Estimated by a model fitted to DFT

ML-r2SCAN+rVV10 predicts that TlInSe2(211) (I4/mcm)/MgBe2N2(10-11) (P-3m1) has a work of separation of 0.5 J/m2.
ML-r2SCAN+rVV10 gives YB6(110) (Pm-3m)/Tm(10-10) (P63/mmc) a work of separation of 3.6 J/m2.
ML-r2SCAN+rVV10 gives Ir3Si(101) (I4/mcm)/TiIr3(111) (Pm-3m) a work of separation of 5.6 J/m2.
ML-r2SCAN+rVV10 predicts that Pnma Sr3SiO(100) on Pa-3 MgTe2(110) has a work of separation of 2 J/m2.
ML-r2SCAN+rVV10 gives the CuAu(101)/ZrSiO4(101) (zircon type) interface (remark: this method failed a lab check: a work of adhesion's change between two substrates) a work of separation of 1 J/m2.
ML-r2SCAN+rVV10 predicts that ScSi(010) (Cmcm)/Bi2Se3O10(110) (C2/c) (remark: this method failed a lab check: work of separation) has a work of separation of 2.5 J/m2.
ML-r2SCAN+rVV10 predicts that Dy(10-10) (P63/mmc)/FeAl6(001) (Cmcm) has a work of separation of 2.9 J/m2.
ML-r2SCAN+rVV10 gives Fm-3m Ni(100) on Pm-3m ScF3(100) (remark: this method failed a lab check: work of separation) a work of separation of 0.7 J/m2.
ML-r2SCAN+rVV10 predicts that R-3m NaRhO2(0001) on R-3m NiCl2(0001) has a work of separation of 0.6 J/m2.
ML-r2SCAN+rVV10 gives P63/mmc V2AlC(0001) on Pm-3m TaIr3(111) a work of separation of 6.8 J/m2.
ML-r2SCAN+rVV10 gives P4/mmm CoPt(101) on P-6m2 LiPd(10-10) a work of separation of 3.2 J/m2.
ML-r2SCAN+rVV10 predicts that TmIn3(110) (Pm-3m)/Sc3InN(100) (Pm-3m) has a work of separation of 2.1 J/m2.
ML-r2SCAN+rVV10 gives P4/mmm NbRu(111) on R-3m SrNiF6(11-20) (remark: this method failed a lab check: work of separation) a work of separation of 4.5 J/m2.
ML-r2SCAN+rVV10 predicts that P63/mcm Hf5Si3(0001) on P63/mmc Cr2AlC(0001) has a work of separation of 4.9 J/m2.
ML-r2SCAN+rVV10 predicts that the Zr(0001)/C-terminated Ti3AlC(111) (antiperovskite type) interface (remark: this method has passed no lab check, and failed one on pairs that react) has a work of separation of 4.6 J/m2.
ML-r2SCAN+rVV10 predicts that ZrSi2(010) (Cmcm)/CuBSe2(110) (I-42d) (remark: this method failed a lab check: work of separation) has a work of separation of 1.6 J/m2.
ML-r2SCAN+rVV10 predicts that SrSi6N8(010) (Imm2)/Na2Se(111) (Fm-3m) has a work of separation of 0.4 J/m2.
ML-r2SCAN+rVV10 gives Fe(100) (Im-3m)/Nb(111) (Im-3m) a work of separation of 4.5 J/m2.
ML-r2SCAN+rVV10 predicts that Mo3Si(110) (Pm-3n)/Nb3Se4(10-10) (P63/m) has a work of separation of 2.8 J/m2.
ML-r2SCAN+rVV10 predicts that Ru(10-11) (P63/mmc)/Ra(110) (Im-3m) has a work of separation of 2.2 J/m2.
ML-r2SCAN+rVV10 gives Ca(001) on N-ended TaN(0001) (tungsten carbide structure) (remark: this method has passed no lab check, and failed one on pairs that react) a work of separation of 4.1 J/m2.
ML-r2SCAN+rVV10 predicts that Fm-3m NbC(100) on I4/mcm Zr2Ni(110) has a work of separation of 3.1 J/m2.
ML-r2SCAN+rVV10 gives GeTe(100) (Fm-3m)/TiO2(100) (P42/mnm) a work of separation of 0.3 J/m2.
ML-r2SCAN+rVV10 predicts that MgAg(100) (Pm-3m)/NbRu(110) (P4/mmm) has a work of separation of 2.8 J/m2.
ML-r2SCAN+rVV10 predicts that Ga(100) (Cmce)/MgB2(10-11) (P6/mmm) has a work of separation of 1.8 J/m2.
ML-r2SCAN+rVV10 gives VB(010) (Cmcm)/LuPO4(110) (I41/amd) (remark: this method failed a lab check: work of separation) a work of separation of 1.4 J/m2.
ML-r2SCAN+rVV10 gives HfB2(0001) (P6/mmm)/CaCl2(010) (Pnnm) (remark: this method failed a lab check: work of separation) a work of separation of 1.1 J/m2.
ML-r2SCAN+rVV10 predicts that the Ti(0001)/NaTaO3(001) (orthorhombic perovskite type) interface (remark: this method failed a lab check: a work of adhesion's change between two substrates) has a work of separation of 2.6 J/m2.
ML-r2SCAN+rVV10 gives MnPS3(001) (C2/m)/BaF2(111) (Fm-3m) a work of separation of 0.3 J/m2.
ML-r2SCAN+rVV10 predicts that NiTiO3(0001) (R-3)/ZnTe(111)A (F-43m) has a work of separation of 1.1 J/m2.
ML-r2SCAN+rVV10 predicts that I41/amd Sn(100) on P21/c NdS2(100) (remark: this method failed a lab check: work of separation) has a work of separation of 0.7 J/m2.
ML-r2SCAN+rVV10 gives Ho2O2Se(0001) (P-3m1)/HfO2(10-1) (P21/c) a work of separation of 1.8 J/m2.